Estimated by a model fitted to DFT

According to ML-HSE06, Fe on Al's site next to Hf on Al's site in theta-Al2O3 (remark: shallow levels aren't counted) has a transition level above valence band (-1/-2) of 6.25 eV.